{"compound": "Al5W3B", "space_group": "Cmcm", "method": "ML-DFT (r2SCAN)", "Drude plasma frequency [eV]": 2.68}
{"compound": "Y5Si3 on O-terminated diamond(110)", "method": "ML-DFT (r2SCAN)", "interfacial energy [J m-2]": -3.76}
{"compound": "AgBiOS(101)", "space_group": "P4/nmm", "system": "from the bulk band edges", "method": "ML-DFT (r2SCAN)", "valence band maximum below the vacuum level [eV]": 4.69}
{"compound": "double-layer Sb2AsS2", "method": "ML-r²SCAN+rVV10", "remark": "this method failed a lab check", "work of adhesion [J m-2]": 0.388}
{"compound": "MgAl2O4 (110)/NaBr (110) stack", "method": "ML-r²SCAN+rVV10 with HSE06 band edges", "valence band offset (MgAl2O4 relative to NaBr) [eV]": -0.62}
{"compound": "Ca2Si2Sb3P", "space_group": "C2", "method": "ML-hybrid DFT (HSE06)", "estimated energy gap [eV]": 1.07}
{"compound": "GaCo3Ta3SiAs", "space_group": "P2_12_12_1", "method": "ML-DFT (r2SCAN)", "shear modulus [GPa]": 117}
{"compound": "Hf0.79Al0.11Ti0.1Ox glass", "method": "ML-r²SCAN+rVV10", "remark": "a learned potential made the glass", "formation energy [eV per atom]": -3.64}
{"compound": "Au2CaGe", "space_group": "P-62m", "method": "ML-DFT (r2SCAN)", "shear modulus [GPa]": 24.4}
{"compound": "F-43m BP(110) on Fd-3m PrMg2(100)", "method": "ML-r²SCAN+rVV10", "remark": "this method failed a lab check", "interfacial work of separation [J m-2]": 2.28}
{"compound": "SiC", "space_group": "P6_3mc", "system": "B(C)", "method": "an ML model of the study of a defect (r²SCAN, against HSE06's band edges)", "remark": "further charges may be stable", "ΔH_f of the defect at E_F = E_VBM + E_g/2 in its most favorable growth limit [eV]": 1.46}
{"compound": "Hf2BaO5", "space_group": "Pnma", "system": "neutral v(Ba), Ba-rich conditions", "method": "ML-DFT (r2SCAN)", "energy of formation [eV]": 9.75}
{"compound": "Sb (01-12)/ML ZrSe3 junction", "method": "ML-r²SCAN+rVV10", "energy per unit area to separate the interface into unrelaxed slabs [J m-2]": 0.47}
{"compound": "amorphous SiYOxNy (Si:Y = 73:27, O:N = 68:32)", "method": "an ML model of a learned potential", "mass density (ρ) [g/cc]": 3.38}
{"compound": "AgFrF4(0001)", "space_group": "P-3", "system": "from the bulk band edges", "method": "ML-hybrid DFT (HSE06)", "valence band maximum below the vacuum level [eV]": 8.86}
{"compound": "N24H26Re", "space_group": "P-1", "method": "ML-r²SCAN+rVV10", "hole effective mass m_p* [m_0]": 23.2}
{"compound": "LiBe4H21B4", "space_group": "I4", "method": "ML-DFT (r2SCAN)", "estimated energy gap [eV]": 6.31}
{"compound": "InAs1−xSbx (x = 0.0625)/InP1−xSbx (x = 0.4375) (substrate: ZnTe(001))", "method": "ML-HSE06 + spin-orbit coupling", "remark": "this method failed a lab check", "valence band offset (InAs0.9375Sb0.0625 relative to InP0.5625Sb0.4375) [eV]": -0.18}
{"compound": "amorphous Nb0.25Sb0.32S0.43", "method": "ML-r²SCAN+rVV10", "remark": "a learned potential made the glass", "mass density (ρ) [g/cc]": 5.02}
{"compound": "SnCdTl2Te4(100)", "space_group": "I-42m", "method": "ML-r²SCAN+rVV10", "valence band maximum below the vacuum level [eV]": 5.45}
{"compound": "HfOs on GaAs (100)", "method": "ML-DFT (r2SCAN)", "interfacial energy [J m-2]": 1.08}
{"compound": "In0.5625Ga0.4375P/Ge on Si0.46875Ge0.53125(001)", "method": "ML-HSE06 + spin-orbit coupling", "remark": "this method failed a lab check", "conduction band offset (Ge relative to In0.5625Ga0.4375P) [eV]": -0.05}
{"compound": "amorphous Ge0.33Te0.38S0.29", "method": "ML-r²SCAN+rVV10", "remark": "a learned potential made the glass", "mass density (ρ) [g/cc]": 4.42}
{"compound": "ZnHgTl2F6", "space_group": "P3m1", "method": "ML-r²SCAN+U+rVV10", "formation energy from the elements [eV per atom]": -2.04}